ML-r2SCAN predicts that a (010)-oriented surface of monoclinic lutetium molybdenum oxide Lu2Mo3O12 (C2/c, #15) has an ionisation energy of 8.30 eV. ML-r2SCAN predicts that a (0001)-oriented surface of rhombohedral Ag40BiSb7S32 (R-3m, #166) has an ionisation energy of 5.25 eV. ML-r²SCAN+rVV10 predicts that a (01-11)-oriented surface of trigonal calcium zinc arsenide CaZn2As2 (P-3m1, #164) has an ionisation energy of 4.00 eV. ML-r²SCAN+rVV10 predicts that a (10-14)-oriented surface of rhombohedral LaGeTe3 (R-3, #148) has an ionisation energy of 5.27 eV. ML-r2SCAN gives the (101) surface of Ca2Ge (Pnma) an ionisation energy of 2.94 eV. ML-r2SCAN gives a (102)-oriented surface of tetragonal ordered Mg0.75Zn0.25S (I-42m, #121) an ionisation energy of 6.61 eV. ML-r²SCAN+U predicts that a (120)-oriented surface of triclinic copper nickel oxide CuNi9O10 (P-1, #2) has an ionisation energy of 4.56 eV. ML-r2SCAN predicts that a (10-11)-oriented surface of rhombohedral rubidium hafnium oxide Rb4Hf5O12 (R-3, #148) has an ionisation energy of 4.52 eV. ML-r²SCAN+rVV10 gives a (11-20)-oriented surface of rhombohedral Sr12AlGaTe5Se9 (R3m, #160) an ionisation energy of 4.03 eV. ML-r²SCAN+U gives a (110)-oriented surface of monoclinic scandium vanadium oxide Sc2V4O9 (C2/c, #15) an ionisation energy of 4.23 eV. ML-r2SCAN gives a (01-12)-oriented surface of trigonal calcium manganese zinc phosphide CaMnZnP2 (P-3m1, #164) an ionisation energy of 3.93 eV. ML-r2SCAN predicts that a (31-1)-oriented surface of monoclinic lanthanum aluminum oxide LaAlO3 (C2/c, #15) has an ionisation energy of 6.15 eV. ML-r²SCAN+rVV10 predicts that the (11-20) surface of InGa3S4 (P3m1) has an ionisation energy of 5.79 eV. ML-r2SCAN predicts that a (010)-oriented surface of triclinic silver gold vanadium oxide AgAuV2O7 (P-1, #2) has an ionisation energy of 6.79 eV. ML-r²SCAN+rVV10 predicts that a (010)-oriented surface of orthorhombic calcium lanthanum aluminum oxide CaLaAlO4 (Cmcm, #63) has an ionisation energy of 4.66 eV. ML-r2SCAN predicts that a (10-1)-oriented surface of monoclinic InAg(SeO4)2 (C2/m, #12) has an ionisation energy of 7.09 eV. ML-r²SCAN+rVV10 predicts that a (010)-oriented surface of triclinic Tl4Ge2Te5 (P-1, #2) has an ionisation energy of 4.53 eV. ML-r2SCAN predicts that a (001)-oriented surface of maricite-type AgMnVO4 has an ionisation energy of 5.65 eV. ML-r²SCAN+D4 predicts that the (112) surface of MgBe2N2 (P-4m2) has an ionisation energy of 4.59 eV. ML-r²SCAN+rVV10 gives the (0001) surface of CsGdS2 (R3) an ionisation energy of 1.93 eV. ML-r2SCAN gives the (012) surface of CsKMgZnAs2 (P-1) an ionisation energy of 2.87 eV. ML-r2SCAN gives the (100) surface of Na2Rh2GeS6 (C2/m) an ionisation energy of 4.72 eV. ML-r²SCAN+rVV10 predicts that a (02-1)-oriented surface of triclinic LiSc3Zn3SeO7 (P-1, #2) has an ionisation energy of 5.33 eV. ML-r2SCAN predicts that the (010) surface of MgV4O10 (P21) has an ionisation energy of 6.15 eV. ML-r2SCAN predicts that a (100)-oriented surface of tetragonal CsKAl6O4N4 (P-421m, #113) has an ionisation energy of 3.21 eV. ML-r²SCAN+rVV10 predicts that the (10-1) surface of Sr3Al3N5 (P-1) has an ionisation energy of 2.43 eV. ML-r2SCAN gives a (110)-oriented surface of monoclinic Na3Pr2(YO3)3 (P21/c, #14) (remark: 4f levels left out) an ionisation energy of 4.41 eV. ML-r2SCAN predicts that a (100)-oriented surface of orthorhombic aluminum niobium oxide AlNbO3 (Pca21, #29) has an ionisation energy of 4.74 eV. ML-r²SCAN+U gives the (101) surface of Cs2K4Mg2O5 (C2/m) an ionisation energy of 2.29 eV. ML-r2SCAN gives a (100)-oriented surface of monoclinic bismuth indium sulfide BiInS (P21/m, #11) an ionisation energy of 4.91 eV. ML-r²SCAN+rVV10 predicts that the (110) surface of Al9Te6PbAu3 (P-421m) has an ionisation energy of 4.88 eV. ML-r2SCAN predicts that a (10-10)-oriented surface of hexagonal BaMgSiO4 (P63, #173) has an ionisation energy of 4.84 eV.